ML-hybrid DFT (HSE06) predicts that Y4Te5Se [C2/m] has an estimated energy band gap of 0.1 eV.